Neural-network predictions for materials that may not exist (not first-principles results):

melt-quenched amorphous Ge$_{0.16}$As$_{0.06}$Se$_{0.78}$ was studied in ML-r2SCAN+D3 (remark: a learned potential made the glass), where its energy of formation per atom equals -0.1 eV/atom. melt-quenched amorphous Ge$_{0.79}$Y$_{0.21}$O$_{1.895}$ was studied in ML-DFT-r2SCAN (remark: a learned potential made the glass), where its energy of formation per atom equals -2.4 eV/atom.